Surrogate-model predictions

compound & case & functional & remark & charge-state transition level (+/3+) under the CBM [eV] \\
\hline
m-HfO2 & defect pair of a substitutional Sr impurity at the Hf site and interstitial vanadium & estimated DFT-HSE06 & shallow levels aren't counted & 5.23 \\